Estimated by a model fitted to DFT

Compound  Theory  Remark  W<sub>sep</sub> [J m-2]
NbAs(101)/TmNiSb(110) interface  ML-predicted r²SCAN+rVV10  this method failed a lab check: work of separation  2.61
Zr(10-10)/Tc(10-11) interface  ML-predicted r²SCAN+rVV10  -  4.94
Hf<sub>5</sub>Ge<sub>3</sub>(0001)/Hf<sub>5</sub>Si<sub>3</sub>(0001) interface  ML-predicted r²SCAN+rVV10  -  4.56
Fd-3m YRh2(111) on Pmmn Cu3Al(100)  ML-predicted r²SCAN+rVV10  -  3.18
ScAl<sub>3</sub>(111)/Cd(10-10) interface  ML-predicted r²SCAN+rVV10  -  1.65
Im-3m Ta(110) on Cmcm InVO4(011)  ML-predicted r²SCAN+rVV10  this method failed a lab check: work of separation  2.87
MnO<sub>2</sub>(100)/Cs<sub>2</sub>O(0001) interface  ML-predicted r²SCAN+rVV10  -  0.73
YAg(100)/Mo<sub>5</sub>Ge<sub>3</sub>(100) interface  ML-predicted r²SCAN+rVV10  -  2.96
Pm-3n W(110) on I4/mmm NbGa3(101)  ML-predicted r²SCAN+rVV10  -  4.94
Zr<sub>2</sub>InN(10-10)/ZrH<sub>2</sub>(112) interface  ML-predicted r²SCAN+rVV10  -  2.35
ErNiSb(110)/PbSe(110) interface  ML-predicted r²SCAN+rVV10  -  1.87
Cmcm ZrSi(001) on Fd-3m Gd2Ti2O7(110)  ML-predicted r²SCAN+rVV10  this method failed a lab check: work of separation  1.73